Rough figures, taken from calculations and perturbed at random

Formula	Space group	Case	Theory	Remark	Result
cubic diamond (C)	-	nearest-neighbor pair of Ge on the C site and a B_C substitution	approximate HSE06	-	binding energy (attraction positive) for B_C(-1) + Ge_C(0) + h⁺ → B_C–Ge_C(0) 0.79 eV
zinc-blende GaAs	-	complex of O in place of one As atom and a vacancy on the Ga site	approximate HSE06	-	transition level above valence band (-1/-2) 0.96 eV
HfZrO4	Pc	Si at a Hf site next to a Ta atom occupying a Hf site, an ordered alloy	approximate HSE06	some electrons of Si_Hf–Ta_Hf(-2) may be the host's own	-1/-2 thermodynamic level (from VBM) 5.33 eV
4H-SiC	-	Be on the Si sublattice paired with interstitial O at nearest-neighbour distance	approximate HSE06	Be_Si–O_i can rearrange into a lower defect	pair binding energy at total charge -1 1.35 eV
α-quartz SiO2	-	nearest-neighbour configuration of an interstitial Li atom and Sn substituting for Si	approximate HSE06	the host may rearrange around Sn_Si–Li_i(-1); the host may rearrange around Li_i(-1)	Fermi-level-dependent binding energy at the conduction band's bottom 2.63 eV
beta-Si3N4	P63/m	N vacancy	approximate HSE06	-	(-1/-2) level measured from the valence band maximum 5.02 eV
hafnon, HfSiO4	-	F-on-O substitution with La at a site normally held by Hf as its nearest neighbour	approximate HSE06	-	binding energy (Fermi level at mid-gap) 0.61 eV
monoclinic ZrO2	-	nearest-neighbour configuration of the Al_Zr substitutional defect and one Y atom in place of a host Zr atom	approximate HSE06	-	complex binding energy with E_F at the conduction band's bottom -0.03 eV
germanium	-	Sn on the Ge sublattice as a nearest neighbour of B occupying one Ge site	approximate HSE06	-	binding energy (attraction positive) for B_Ge(-1) + Sn_Ge(0) → B_Ge–Sn_Ge(-1) 0.18 eV
wurtzite AlN	P63mc	interstitial H	approximate HSE06	-	ε(+1/-1) measured down from the conduction band edge 1.98 eV
Ir	-	diffusing H interstitials, fcc	approximate r2SCAN	-	migration energy (in all three dimensions) 0.23 eV
rock-salt MgO	-	substitutional Ti on the Mg sublattice paired with the Mg vacancy	approximate HSE06	-	pair binding energy (Ti_Mg(+2) + v_Mg(-2) → Ti_Mg–v_Mg(0)) 1.69 eV
A-La2O3	-	extra, interstitial O atom beside F in place of one O atom	approximate HSE06	F_O–O_i(-1) has rearranged away from the named sites	binding energy (positive if they attract) (F_O(+1) + O_i(-2) → F_O–O_i(-1)) 1.23 eV
β-Ga2O3	-	complex of Al substituting for Ga and a C atom occupying an O site	approximate HSE06	-	-1/-2 level, VBM-referenced 3.75 eV
monoclinic HfO2	-	C occupying one O site adjacent to one Ti atom in place of a host Hf atom	approximate HSE06	-	energy released by the reaction C_O(+4) + Ti_Hf(0) → C_O–Ti_Hf(+4) 0.67 eV
InGaAs2	-	mobile interstitial Ge carrying total charge +2, ordered zinc-blende	approximate r2SCAN	-	migration enthalpy (within the (0 0 1) plane) 0.99 eV